Estimates from a network trained on simulations (not calculations):

We ran ML-r2SCAN with HSE06's shift on amorphous Se-Ge-Te (31 at.% Ge and 12 at.% Te, balance Se) (remark: a learned potential made the glass; this method failed a lab check) and found that its predicted Tauc optical gap is 1.2 eV.